Surrogate-model predictions

According to surrogate r²SCAN+rVV10, P63/mmc PdTe(10-10) on I4/mcm CuAl2(211) has a work of separation of 1.64 J/m². According to surrogate r²SCAN+rVV10, Im-3m V(110) on Pnma BiF3(101) (remark: this method failed a lab check: work of separation) has a work of separation of 3.28 J/m². According to surrogate r²SCAN+rVV10, R-3m PdCoO2(01-15) on I4/mcm Mo2B(211) has a work of separation of 3.55 J/m². At the surrogate r²SCAN+rVV10 level, P63/mmc Pt2Si3(10-10) on P63/mmc Ru(0001) shows a work of separation of 3.58 J/m².